Surrogate-model predictions

- HfO2 (Pca21), vacancy of Hf next to interstitial Ni: ML-predicted HSE06 pair binding energy (Fermi energy at the conduction band edge, positive if bound) 0.3 eV